Output of a DFT surrogate for materials that may not exist (not calculations):

Calculations on amorphous Si₀.₇₆Al₀.₁₈Ti₀.₀₆OxNy (N/(N+O) = 0.37) with an ML model of a learned potential yield a dens. of 2.7 g/cm^3.